Machine-learning estimates, not calculations

According to estimated r2SCAN+rVV10, Pm-3m K3AuO(100) on C2/c YNbO4(010) has a work per unit area to separate the interface into two free surfaces of 0.47 J/m^2.

At the estimated r2SCAN+rVV10 level, a film of Cmcm ZrGe2(001) on Im-3m Nb(100) shows a work per unit area to separate the interface into two free surfaces of 3.49 J/m^2.

According to estimated r2SCAN+rVV10, a film of Pm-3m NbRh3(110) on R-3 Y6WO12(01-12) (remark: this method failed a lab check: work of separation) has a work per unit area to separate the interface into two free surfaces of 2.25 J/m^2.

At the estimated r2SCAN+rVV10 level, a film of I-4 Ni3P(110) on Fm-3m ErAs(100) shows a work per unit area to separate the interface into two free surfaces of 1.94 J/m^2.

According to estimated r2SCAN+rVV10, a film of I4_1/amd Mo2N(001) on P6_3/mmc LaSeF(10-10) (remark: this method failed a lab check: work of separation) has a work per unit area to separate the interface into two free surfaces of 0.85 J/m^2.

At the estimated r2SCAN+rVV10 level, a film of P6/mmm TaB2(10-11) on F-43m BN(110) (remark: this method failed a lab check: work of separation) shows a work per unit area to separate the interface into two free surfaces of 1.16 J/m^2.

According to estimated r2SCAN+rVV10, a film of I-4 Zr3Te(101) on P6/mmm LaGa2(10-11) has a work per unit area to separate the interface into two free surfaces of 2.16 J/m^2.

According to estimated r2SCAN+rVV10, a film of P-42_1m BaTe3(100) on F-43m AgI(111)B has a work per unit area to separate the interface into two free surfaces of 0.36 J/m^2.

According to estimated r2SCAN+rVV10, Pnma SrCaGe(100) on F-43m GaN(110) has a work per unit area to separate the interface into two free surfaces of 1.53 J/m^2.

According to estimated r2SCAN+rVV10, a film of Pm-3m HoMg(110) on Cmcm CaTi2O4(001) has a work per unit area to separate the interface into two free surfaces of 2.04 J/m^2.

According to estimated r2SCAN+rVV10, R-3m BaSiF6(11-20) on P-1 In4Sn3O12(001) has a work per unit area to separate the interface into two free surfaces of 0.41 J/m^2.

At the estimated r2SCAN+rVV10 level, a film of I4/mmm TiAl3(001) on Cc Cu2GeSe3(010) (remark: this method failed a lab check: work of separation) shows a work per unit area to separate the interface into two free surfaces of 2.11 J/m^2.

According to estimated r2SCAN+rVV10, Pbcn W2C(111) on P213 RhSi(110) has a work per unit area to separate the interface into two free surfaces of 3.83 J/m^2.

At the estimated r2SCAN+rVV10 level, P4/mmm SrNb4O6(001) on P-3m1 MgI2(01-11) (remark: this method failed a lab check: work of separation) shows a work per unit area to separate the interface into two free surfaces of 0.86 J/m^2.

According to estimated r2SCAN+rVV10, a film of 6H SiC(0001)A on P-3m1 HfS2(0001) has a work per unit area to separate the interface into two free surfaces of 0.68 J/m^2.

According to estimated r2SCAN+rVV10, a film of Fd-3m TiW(111) [bcc (111)] on R3m InGaZnO4(11-20) (remark: this method failed a lab check: work of separation) has a work per unit area to separate the interface into two free surfaces of 3.84 J/m^2.

According to estimated r2SCAN+rVV10, a film of Fm-3m YH2(111) on P-4m2 CdZnTe2(112) [zincblende (110)] (remark: this method failed a lab check: work of separation) has a work per unit area to separate the interface into two free surfaces of 0.98 J/m^2.

At the estimated r2SCAN+rVV10 level, a film of Pm-3m SrHg(100) on Fm-3m RbF(100) (remark: this method failed a lab check: work of separation) shows a work per unit area to separate the interface into two free surfaces of 0.66 J/m^2.

At the estimated r2SCAN+rVV10 level, a film of C2/c Cu6Sn5(001) on Pm-3m LuMg(110) shows a work per unit area to separate the interface into two free surfaces of 2.59 J/m^2.

According to estimated r2SCAN+rVV10, a film of I4_1md TaP(101) on Fm-3m GeTe(110) (remark: this method failed a lab check: work of separation) has a work per unit area to separate the interface into two free surfaces of 1.59 J/m^2.

At the estimated r2SCAN+rVV10 level, a film of C2/m NbAs2(001) on Pmmn Cu3Al(100) shows a work per unit area to separate the interface into two free surfaces of 2.79 J/m^2.

According to estimated r2SCAN+rVV10, a film of I4_1/amd YVO4(110) on P6_3/m Ba4Ta2O9(0001) has a work per unit area to separate the interface into two free surfaces of 0.84 J/m^2.

According to estimated r2SCAN+rVV10, a film of Cmc2_1 MoP2(010) on P4/mmm MnPt(101) has a work per unit area to separate the interface into two free surfaces of 2.31 J/m^2.

At the estimated r2SCAN+rVV10 level, a film of Im-3m W(111) on P2_12_12_1 BaSiO3(001) (remark: this method failed a lab check: work of separation) shows a work per unit area to separate the interface into two free surfaces of 1.17 J/m^2.

According to estimated r2SCAN+rVV10, a film of Fd-3m ScNi2(111) on P6_3/mmc Mg(0001) has a work per unit area to separate the interface into two free surfaces of 2.71 J/m^2.

According to estimated r2SCAN+rVV10, a film of P-6m2 MoC(10-10) on Fm-3m HgF2(110) (remark: this method failed a lab check: work of separation) has a work per unit area to separate the interface into two free surfaces of 1.54 J/m^2.

According to estimated r2SCAN+rVV10, a film of P-6m2 WC(10-11) on Pnma Ni2Si(101) has a work per unit area to separate the interface into two free surfaces of 4.51 J/m^2.

At the estimated r2SCAN+rVV10 level, a film of P-3m1 Sc2C(0001) on C2/m TaTe2(20-1) shows a work per unit area to separate the interface into two free surfaces of 2.02 J/m^2.

According to estimated r2SCAN+rVV10, a film of I4/mmm MoSi2(101) on Fm-3m SrCl2(111) (remark: this method failed a lab check: work of separation) has a work per unit area to separate the interface into two free surfaces of 0.29 J/m^2.

At the estimated r2SCAN+rVV10 level, Ce(111) on SiO2(0001) (quartz structure) (remark: this method failed a lab check: a work of adhesion's change between two substrates) shows a reversible work per unit area to separate the interface into two free surfaces of 0.42 J/m^2.

At the estimated r2SCAN+rVV10 level, a film of Pm-3n Mo3Si(111) on P6_3/mmc GaS(0001) (remark: this method failed a lab check: work of separation) shows a work per unit area to separate the interface into two free surfaces of 1.26 J/m^2.

According to estimated r2SCAN+rVV10, a film of Fm-3m ScB12(110) on Fm-3m LaMg3(100) has a work per unit area to separate the interface into two free surfaces of 3.35 J/m^2.